Properties predicted by machine learning for materials that may not exist (not first-principles results).

| formula | method | remark | W_sep [J/m²] |
|---|---|---|---|
| bilayer Ag2CrSe4 | ML-r2SCAN+rVV10 | this method failed a lab check | 0.34 |
| bilayer VAgAs2S6 | ML-r2SCAN+rVV10 | this method failed a lab check | 0.29 |
| bilayer Al2Ge4O11 | ML-r2SCAN+rVV10 | this method failed a lab check | 0.33 |
| bilayer TiOCl | ML-r2SCAN+rVV10 | this method failed a lab check | 0.22 |
| bilayer MoZnTeO6 | ML-r2SCAN+rVV10 | this method failed a lab check | 0.54 |
| bilayer Nb2CuSe4 | ML-r2SCAN+rVV10 | this method failed a lab check | 0.40 |
| bilayer O2Se | ML-r2SCAN+rVV10 | this method failed a lab check | 0.33 |
| bilayer Fe3Se4 | ML-r2SCAN+rVV10 | this method failed a lab check | 0.38 |
| bilayer TiNbSe4 | ML-r2SCAN+rVV10 | this method failed a lab check | 0.36 |
| bilayer CoNiTe4 | ML-r2SCAN+rVV10 | this method failed a lab check | 0.71 |
| bilayer TaNiTe2 | ML-r2SCAN+rVV10 | this method failed a lab check | 0.37 |
| bilayer ZrSSe | ML-r2SCAN+rVV10 | this method failed a lab check | 0.28 |
| bilayer ScCl3 | ML-r2SCAN+rVV10 | this method failed a lab check | 0.16 |
| bilayer NaVCl6 | ML-r2SCAN+rVV10 | this method failed a lab check | 0.24 |
| bilayer CoTeBr2 | ML-r2SCAN+rVV10 | this method failed a lab check | 0.26 |
| bilayer Ta2NiTe6 | ML-r2SCAN+rVV10 | this method failed a lab check | 0.35 |
| bilayer ThTe2Br2 | ML-r2SCAN+rVV10 | this method failed a lab check | 0.23 |
| bilayer VSe2Br2 | ML-r2SCAN+rVV10 | this method failed a lab check | 0.23 |
| bilayer TaRuTe4 | ML-r2SCAN+rVV10 | this method failed a lab check | 0.36 |
| bilayer BiAgGa2Se6 | ML-r2SCAN+rVV10 | this method failed a lab check | 0.32 |
| bilayer ZrSeTe | ML-r2SCAN+rVV10 | this method failed a lab check | 0.30 |
| bilayer OS | ML-r2SCAN+rVV10 | this method failed a lab check | 0.23 |
| bilayer KC3H3O3 | ML-r2SCAN+rVV10 | this method failed a lab check | 0.22 |
| bilayer SnBi2Se4 | ML-r2SCAN+rVV10 | this method failed a lab check | 0.30 |